Estimates for ideal, clean interfaces

[surrogate r2SCAN+rVV10] P6/mmm YSi2(10-10) on Pm-3m CuAu3(100): work of separation = 3.27 J/m²